Surrogate-model predictions for materials that may not exist (not calculations).

With ML-r²SCAN+rVV10 with HSE06 band edges, we obtain for I41/a BaMoO4(001) on P21/c Pb2O3(100) a valence band discontinuity ΔE_v (positive if higher in the film) of -1.71 eV. Calculations on Bi4Te3(10-14) on SiO2(101) [P4_12_12] with ML-r²SCAN+rVV10 (remark: this method failed a lab check) yield an interface separation energy of 1.32 J m⁻². With ML-DFT-r2SCAN, we obtain for orthorhombic Ba3Zn4O7 (barium zinc oxide) (space group Immm) an electronic part of the relative permittivity at the r²SCAN level of 4.44. With ML-r²SCAN with HSE06 band edges, we obtain for a P vacancy defect (Vac_P) in trigonal Ca2ZnP2 (calcium zinc phosphide) (space group P3m1) (remark: further charges may be stable) a (0/-1) thermodynamic transition level above the valence band edge of 1.24 eV.